# A fitted model's guesses for real and hypothetical materials (not first-principles results)

| Formula | Symmetry | Case | Method | r2SCAN Ead(OOH) [eV] |
|---|---|---|---|---|
| BaAlCo3Pd4Pt3 | P213 | (100) surface | ML-r2SCAN | 2.42 |